Estimated by a model fitted to DFT

## wurtzite AlN (P63mc), single Ga atom replacing Al next to Al substituting for N
ML-HSE06 results
remark: shallow levels aren't counted
location of ε(-1/-2) above the valence band edge: 4.68 eV